Rough figures, taken from calculations and perturbed at random

{"formula": "Y2O3", "sg": "Ia-3", "case": "In migration by the interstitial mechanism, bixbyite, charge +3", "xc": "approximate DFT-r2SCAN", "migration barrier (in all three dimensions) [eV]": 1.3}
{"formula": "baddeleyite (ZrO2)", "case": "F-Y pair (FO–YZr)", "xc": "approximate DFT-HSE06", "binding energy (positive if they attract) (Fermi level at the conduction band's bottom) [eV]": 0.23}
{"formula": "A-La2O3", "case": "Ge-N pair (GeLa–NO)", "xc": "approximate DFT-HSE06", "remark": "Ge_La–N_O(+6) may not be converged; Ge_La–N_O(+5) may not be converged", "transition level above valence band (+6/+5) [eV]": 1.25}
{"formula": "beta-Ga2O3", "case": "Cl-Li pair (ClO–LiGa)", "xc": "approximate DFT-HSE06", "transition level above valence band (+1/0) [eV]": 0.62}
{"formula": "monoclinic HfO2", "sg": "P21/c", "case": "Ti-F pair (Ti_Hf–F_i)", "xc": "approximate DFT-HSE06", "remark": "the host may rearrange around Ti_Hf–F_i(0); Ti_Hf–F_i can rearrange into a lower defect; F_i(+1) can rearrange into a lower defect; F_i can rearrange into a lower defect", "binding energy (positive if they attract) (Fermi level at the host's own trapped hole's level) [eV]": -0.16}
{"formula": "zinc blende CdTe", "sg": "F-43m", "case": "Cl-Ga pair (ClTe–GaCd)", "xc": "approximate DFT-HSE06", "binding energy (positive if they attract) (Fermi level at mid-gap) [eV]": -0.41}
{"formula": "InGaZnO4", "sg": "P2/m", "case": "F on O's site next to Sn on In's site, an ordered alloy", "xc": "approximate DFT-HSE06", "binding energy (positive if they attract) (between neutral defects) [eV]": -0.62}
{"formula": "rhombohedral LaAlO3", "sg": "R-3c", "case": "diffusion of interstitial Fe, neutral", "xc": "approximate DFT-r2SCAN", "remark": "At the highest saddle the closed shell isn't the lowest electronic state; If the spin changes on the way, to 2 unpaired electrons, the barrier in r2SCAN could be as low as 1.96 eV; If the spin changes on the way, to 2 unpaired electrons, the barrier in HSE06 could be as low as 1.80 eV", "migration barrier (in all three dimensions) [eV]": 2.34}
{"formula": "zinc blende SiGe", "sg": "F-43m", "case": "O-O pair (O_i–O_i), ordered alloy", "xc": "approximate DFT-HSE06", "binding energy (positive if they attract) (between neutral defects) [eV]": 0.41}
{"formula": "cubic GaAs", "case": "Si-vacancy pair (SiAs–VAs)", "xc": "approximate DFT-HSE06", "remark": "v_As can rearrange into a lower defect", "binding energy (positive if they attract) (between neutral defects) [eV]": 1.91}
{"formula": "3C-SiC", "sg": "F-43m", "case": "P-vacancy pair (PSi–VC)", "xc": "approximate DFT-HSE06", "binding energy (positive if they attract) (Fermi level at mid-gap) [eV]": -0.59}
{"formula": "cuprite (Cu2O)", "case": "vacancy-H pair (V_O–H_i)", "xc": "approximate DFT-HSE06", "remark": "the atom fills the vacancy", "binding energy (positive if they attract) (v_O(0) + H_i(+1) → v_O–H_i(+1)) [eV]": 1.42}
{"formula": "anatase TiO2", "sg": "I41/amd", "case": "F on O's site next to a vacancy of O", "xc": "approximate DFT-HSE06", "binding energy (positive if they attract) (F_O(+1) + v_O(+2) → F_O–v_O(+3)) [eV]": -0.1}
{"formula": "β-Si3N4", "sg": "P63/m", "case": "N-vacancy-assisted migration of N-site P, +1 charge state", "xc": "approximate DFT-HSE06", "remark": "At the highest saddle the closed shell isn't the lowest electronic state", "migration barrier (along [0 0 1]) [eV]": 5.03}
{"formula": "wurtzite GaN", "sg": "P63mc", "case": "Al-vacancy pair (AlGa–VN)", "xc": "approximate DFT-HSE06", "transition level above valence band (+3/+1) [eV]": 0.54}
{"formula": "bixbyite In2O3", "sg": "Ia-3", "case": "diffusion of interstitial Mo, +3 charge state, unpaired electrons: 3", "xc": "approximate DFT-r2SCAN", "remark": "At the lowest form or the saddle a carrier is only weakly bound, and spreads over much of the supercell", "migration barrier (in all three dimensions) [eV]": 2.52}
{"formula": "low quartz (SiO2)", "case": "As-Sn pair (AsSi–SnSi)", "xc": "approximate DFT-HSE06", "binding energy (positive if they attract) (between neutral defects) [eV]": -0.1}
{"formula": "HfZrO4", "sg": "Pc", "case": "W-Y pair (WHf–YHf), ordered alloy", "xc": "approximate DFT-HSE06", "transition level above valence band (+1/0) [eV]": 3.27}
{"formula": "GaSb-I", "case": "Te-vacancy pair (TeSb–VSb)", "xc": "approximate DFT-HSE06", "remark": "Te_Sb–v_Sb(0) can rearrange into a lower defect; the host may rearrange around Te_Sb–v_Sb(0); Te_Sb–v_Sb can rearrange into a lower defect", "transition level above valence band (0/-2) [eV]": 0.6}
{"formula": "cubic BAs", "sg": "F-43m", "case": "Si on B's site next to interstitial H", "xc": "approximate DFT-HSE06", "binding energy (positive if they attract) (between neutral defects) [eV]": 2.44}
{"formula": "HfSiO4", "sg": "I41/amd", "case": "vacancy-H pair (V_Hf–H_i)", "xc": "approximate DFT-HSE06", "remark": "the host may rearrange around v_Hf–H_i(+2); the host may rearrange around v_Hf(+1)", "binding energy (positive if they attract) (v_Hf(+1) + H_i(+1) → v_Hf–H_i(+2)) [eV]": 1.25}
{"formula": "α-Al2O3", "sg": "R-3c", "case": "La-Zr pair (LaAl–ZrAl)", "xc": "approximate DFT-HSE06", "transition level below conduction band (0/-1) [eV]": 0.97}
{"formula": "zinc blende AlAs", "case": "Te-vacancy pair (TeAs–VAs)", "xc": "approximate DFT-HSE06", "remark": "Te_As–v_As can rearrange into a lower defect", "binding energy (positive if they attract) (Fermi level at mid-gap) [eV]": 0.39}
{"formula": "Si2N2O", "sg": "Cmc21", "case": "F-F pair (FO–FO)", "xc": "approximate DFT-HSE06", "remark": "the host may rearrange around F_O(0)", "binding energy (positive if they attract) (between neutral defects) [eV]": 1.8}